Estimated by a model fitted to DFT

Calculations on P63/mmc Ti2GaC(0001) on Fd-3m Ge(110) with ML-predicted r2SCAN+rVV10 (remark: this method failed a lab check: work of separation) yield a W_sep of 3.6 J m-2.
Calculations on WS2(0001) on ZnSnP2(101) with ML-predicted r2SCAN+rVV10 yield a W_sep of 0.2 J m-2.
Calculations on Pt2Si(100) on PdCoO2(01-12) with ML-predicted r2SCAN+rVV10 yield a W_sep of 2 J m-2.
With ML-predicted r2SCAN+rVV10, we obtain for Ta2Ni(110) on ZnTe(110) (remark: this method failed a lab check: work of separation) a W_sep of 2.2 J m-2.
With ML-predicted r2SCAN+rVV10, we obtain for fcc Co(100) on Rb2TeCl6(110) (remark: this method failed a lab check: work of separation) a W_sep of 0.7 J m-2.
With ML-predicted r2SCAN+rVV10, we obtain for CaAg(010) on GeSe(100) (remark: this method failed a lab check: work of separation) a W_sep of 1.2 J m-2.
Calculations on ZrN(100) on PtSb(10-10) with ML-predicted r2SCAN+rVV10 yield a W_sep of 1.4 J m-2.
With ML-predicted r2SCAN+rVV10, we obtain for the Al3Sc(111)–C-terminated Ti3AlC(001) interface (remark: this method has passed no lab check, and failed one on pairs that react) a W_sep of 2.7 J m-2.
With ML-predicted r2SCAN+rVV10, we obtain for Mg(10-10) on SrSb2O6(11-20) (remark: this method failed a lab check: work of separation) a W_sep of 3.3 J m-2.
With ML-predicted r2SCAN+rVV10, we obtain for Pt2Ge3(100) on MgAl2C2(10-11) (remark: this method failed a lab check: work of separation) a W_sep of 2.1 J m-2.
With ML-predicted r2SCAN+rVV10, we obtain for GaP(110) on C-type Pr2O3(110) a W_sep of 1.5 J m-2.
Calculations on P-3m1 Ta2C(01-11) on Pm-3m KTaO3(110) with ML-predicted r2SCAN+rVV10 (remark: this method failed a lab check: work of separation) yield a W_sep of 2 J m-2.
Calculations on Im-3m W(110) on P-3m1 SnSe2(0001) with ML-predicted r2SCAN+rVV10 (remark: this method failed a lab check: work of separation) yield a W_sep of 3.1 J m-2.
Calculations on P21/m HfS3(001) on P63/mmc AgCoO2(0001) with ML-predicted r2SCAN+rVV10 yield a W_sep of 1 J m-2.
With ML-predicted r2SCAN+rVV10, we obtain for the Mo(110)–TiAl-terminated Ti3AlC(111) interface (remark: this method has passed no lab check, and failed one on pairs that react) a W_sep of 5.2 J m-2.
Calculations on Pm-3m TiRu(111) on Fm-3m HfN(100) with ML-predicted r2SCAN+rVV10 yield a W_sep of 3.3 J m-2.